Surrogate-model predictions

crystal, symmetry, case, method, result
zinc-blende GaP, -, one Ta atom in place of a host Ga atom and As substituting for P side by side, ML-HSE06, pair binding energy (As_P(0) + Ta_Ga(-1) → As_P–Ta_Ga(-1)) 0.26 eV
"zircon, ZrSiO4", -, complex of Mo on the Zr site and substitutional Ti on the Zr sublattice, ML-predicted HSE06, binding energy when E_F lies at the valence band's top -0.19 eV
monoclinic HfO2, P21/c, Fe on Hf's site next to Mg on Hf's site, surrogate HSE06, neutral-state association energy 0.7 eV
zinc-blende ZnS, F-43m, Si_Zn substitutional defect immediately neighbouring Cl substituting for S, surrogate HSE06, binding energy for all-neutral constituents 0.66 eV
wurtzite GaN, -, interstitial Cu immediately neighbouring Nb on the Ga sublattice, ML-HSE06, fixed-charge binding energy for Nb_Ga(+2) + Cu_i(+1) → Nb_Ga–Cu_i(+3) -0.57 eV
monoclinic ZrO2, -, complex of La replacing a Zr atom and a Co interstitial, surrogate HSE06, binding energy with pair and constituents neutral 3.71 eV
tungstenite (WS2), P63/mmc, Te_S-Ti_W complex, ML-estimated HSE06, binding energy of the -2 complex 0.08 eV
C-type Sc2O3, -, first-neighbour pair formed by one Be atom in an interstitial position and interstitial Fe, ML-HSE06, neutral binding energy 0.66 eV
HfZrO4, Pc, "indium substituting for hafnium beside substitutional carbon on the oxygen sublattice, an ordered alloy", ML-predicted HSE06, neutral binding energy 3.06 eV
diamond, -, nearest-neighbor pair of germanium in place of one carbon atom and a Br_C substitution, ML-estimated HSE06, binding energy in the neutral charge state -0.04 eV
zinc-blende InP, F-43m, As on In's site next to Ge on In's site, surrogate HSE06, binding energy (positive if they attract) (between neutral defects) 0.13 eV
"SiGe, ordered as zinc blende (the real alloy is random)", -, In on Ge's site next to P on Si's site, ML-estimated HSE06, binding energy for E_F pinned at the conduction band's bottom 0.72 eV